ML estimates for materials that may not exist.

Within ML-r²SCAN, Pt2RuPd in I4/mmm is found to have an elastic constant (C44) of 126.3 GPa.
Cd3Nb4O12 in No. 204 was studied in ML-r²SCAN, where its elastic constant (C44) equals 72.1 GPa.
Within ML-r2SCAN+rVV10, La4GeBiS2 in No. 10 is found to have an elastic constant (C44) of 57.3 GPa.
Within ML-r²SCAN, Cu2PbSe2S in No. 11 is found to have an elastic constant (C44) of 13.8 GPa.